Calculated results with some random noise added

## ordered Hf0.5Zr0.5O2 (space group Pc, No. 7), W_{Hf}-La_{Zr} complex, an ordered alloy
approximate HSE06 results
pairing energy for La_{Zr}′ + W_{Hf}′′ ⇌ (La_{Zr}–W_{Hf})′′′ (energy released on pairing): 0.31 eV

## bixbyite In2O3, Zn_{In}-Mo_{In} complex
approximate HSE06 results
E(+1/+2) - E_VBM: 2.04 eV

## C (space group Fd-3m, No. 227), Si_{C}-B_{C} complex
approximate HSE06 results
pairing energy for B_{C}′ + Si_{C}× + 2 h⁺ ⇌ (B_{C}–Si_{C})• (energy released on pairing): 0.95 eV

## bixbyite Y2O3, Si_{Y}-N_{O} complex
approximate HSE06 results
E(+3/+4) - E_VBM: 1.32 eV

## α-Al2O3 (space group R-3c), C on Al's site next to Y on Al's site
approximate HSE06 results
remark: C_Al–Y_Al(-4) has rearranged away from the named sites; the host may rearrange around C_Al–Y_Al(-4); the host may rearrange around C_Al(-3)
pairing energy for C_{Al}′′′ + Y_{Al}× + e⁻ ⇌ (C_{Al}–Y_{Al})′′′′ (energy released on pairing): 2.22 eV

## SiC (space group P6_3mc, No. 186), migration of the As interstitial, 4H, charge state +3
approximate HSE06 results
barrier to migration along the (0 0 1) plane: 2.07 eV

## α-quartz SiO2, S_{O}-As_{Si} complex
approximate HSE06 results
pairing energy for Fermi energy at the conduction band edge (energy released on pairing): 1 eV

## h-BN (space group P63/mmc), C on B's site next to O on N's site
approximate HSE06 results
pairing energy for C_{B}• + O_{N}• ⇌ (C_{B}–O_{N})•• (energy released on pairing): -2.67 eV

## zinc-blende InP (space group F-43m), Be on In's site next to C on P's site
approximate HSE06 results
pairing energy for neutral pair from neutral constituents (energy released on pairing): -0.29 eV

## β-Si3N4, Mg_{Si}-Hf_{Si} complex
approximate HSE06 results
E(−1/0) - E_VBM: 0.57 eV

## anatase TiO2, N_{O}-Mg_{Ti} complex
approximate HSE06 results
pairing energy for Mg_{Ti}′′ + N_{O}•• ⇌ (Mg_{Ti}–N_{O})× (energy released on pairing): 0.86 eV

## monoclinic ZrO2, V_{O}-Nb_{Zr} complex
approximate HSE06 results
pairing energy for Nb_{Zr}• + V_{O}•• ⇌ (Nb_{Zr}–V_{O})••• (energy released on pairing): -0.32 eV

## monoclinic HfO2 (space group P21/c), F on O's site next to a vacancy of O
approximate HSE06 results
pairing energy for F_{O}• + V_{O}• ⇌ (F_{O}–V_{O})•• (energy released on pairing): -0.22 eV

## Si2N2O (space group Cmc2_1, No. 36), O_{N}-N_{O} complex
approximate HSE06 results
E(0/+1) - E_VBM: 1.41 eV

## zincblende ZnS (space group F-43m, No. 216), V_{Zn}-V_{Zn} complex
approximate HSE06 results
remark: v_Zn–v_Zn can rearrange into a lower defect
pairing energy for Fermi energy at mid-gap (energy released on pairing): -0.48 eV

## 2H-MoS2 (space group P63/mmc), Re on Mo's site next to interstitial H
approximate HSE06 results
E(0/+2) - E_VBM: 0.07 eV

## zircon-type ZrSiO4, H_{i}-H_{i} complex
approximate HSE06 results
pairing energy for H_{i}′ + H_{i}′ ⇌ (H_{i}–H_{i})′′ (energy released on pairing): 0.07 eV

## InGaZnO4 (space group P2/m, No. 10), F_{i}-W_{In} complex, an ordered alloy
approximate HSE06 results
remark: W_In(+3) may not be converged; F_i can rearrange into a lower defect
pairing energy for Fermi energy at mid-gap (energy released on pairing): 1.82 eV

## diamond-cubic Ge (space group Fd-3m), Bi on Ge's site next to Sn on Ge's site
approximate HSE06 results
pairing energy for Bi_{Ge}• + Sn_{Ge}× ⇌ (Bi_{Ge}–Sn_{Ge})• (energy released on pairing): 0.13 eV

## hexagonal La2O3 (space group P-3m1, No. 164), V_{O}-V_{O} complex
approximate HSE06 results
pairing energy for V_{O}′′ + V_{O}× ⇌ (V_{O}–V_{O})′′ (energy released on pairing): -0.05 eV

## rutile SnO2 (space group P4_2/mnm, No. 136), V_{Sn}-Sb_{Sn} complex
approximate HSE06 results
remark: Sb_Sn–v_Sn(+1) can rearrange into a lower defect; the host may rearrange around Sb_Sn–v_Sn(+1); the host may rearrange around Sb_Sn–v_Sn(0); Sb_Sn–v_Sn can rearrange into a lower defect
E(0/+1) - E_VBM: 1.54 eV

## w-AlN, Ti_{Al}-Ga_{Al} complex
approximate HSE06 results
E(0/+1) - E_VBM: 3.58 eV

## diamond cubic Si (space group Fd-3m, No. 227), Cl_{i}-Sn_{Si} complex
approximate HSE06 results
remark: Sn_Si–Cl_i(+1) is lower with its parts further apart
pairing energy for Sn_{Si}× + Cl_{i}• ⇌ (Sn_{Si}–Cl_{i})• (energy released on pairing): -0.27 eV

## beta-Ga2O3, H_{i}-Si_{Ga} complex
approximate HSE06 results
pairing energy for Si_{Ga}• + H_{i}• + 2 e⁻ ⇌ (Si_{Ga}–H_{i})× (energy released on pairing): 0.56 eV

## SrTiO3 (space group I4/mcm), Ar migration by the interstitial mechanism, tetragonal, charge 0
approximate r2SCAN results
barrier to migration along the (1 -1 0) plane: 1.02 eV

## wurtzite ZnO (space group P6_3mc, No. 186), S_{O}-Cu_{Zn} complex
approximate HSE06 results
remark: Cu_Zn–S_O(+4) may not be converged; Cu_Zn–S_O can rearrange into a lower defect
E(+2/+4) - E_VBM: 0.19 eV

## zincblende Si0.5Ge0.5, V_{Ge}-Sb_{Si} complex, an ordered alloy
approximate HSE06 results
remark: Sb_Si–v_Ge(-2) can rearrange into a lower defect; Sb_Si–v_Ge can rearrange into a lower defect; v_Ge(-3) can rearrange into a lower defect
pairing energy for Sb_{Si}• + V_{Ge}′′′ ⇌ (Sb_{Si}–V_{Ge})′′ (energy released on pairing): 2.14 eV

## WSe2 (space group P6_3/mmc, No. 194), migration of the Ar interstitial, bulk 2H, charge state 0
approximate HSE06 results
remark: r2SCAN's barrier changed by -0.32 eV from the smaller supercell to the larger, so it may not be converged in the cell's size
barrier to migration along the (0 0 1) plane: 1.5 eV

## periclase (MgO), N_{O}
approximate HSE06 results
E(0/+1) - E_VBM: 1.28 eV

## GeO2 (space group P4_2/mnm, No. 136), migration of the N interstitial, rutile, charge state -1
approximate HSE06 results
Em (3D): 2.6 eV

## WS2 (space group P63/mmc), Si migration by the interstitial mechanism, bulk 2H, charge +2
approximate r2SCAN results
remark: r2SCAN's barrier changed by -0.11 eV from the smaller supercell to the larger, so it may not be converged in the cell's size
barrier to migration along the (0 0 1) plane: 1.47 eV

## cubic GaSb, V_{Sb}-Be_{Ga} complex
approximate HSE06 results
remark: the host may rearrange around Be_Ga–v_Sb(-2); v_Sb(-1) can rearrange into a lower defect; v_Sb can rearrange into a lower defect
pairing energy for Be_{Ga}′ + V_{Sb}′ ⇌ (Be_{Ga}–V_{Sb})′′ (energy released on pairing): 0.12 eV